Values estimated by a neural network for materials that may not exist (not calculations):

With ML-r2SCANh, we obtain for Ta3Bi2Te5 (space group I-43m) an estimated smallest direct band-gap energy Eg,dir of 1.4 eV.

Calculations on orthorhombic AgMgVO4(101) (space group Pnma) with ML-r²SCAN yield an energy of filled surface states above the top of the valence band of 0.29 eV.

Calculations on Na2LiTlGa4Te6 (space group P-1) with ML-r2SCAN+rVV10 shifted to the HSE06 gap yield an estimated blueshift of the absorption onset from the bandgap of 0.26 eV.

With ML-r2SCAN+rVV10 and r2SCAN, we obtain for orthorhombic BaAg2SiSe4 (space group I222) a sum of IR intensities of 1551 km/mol.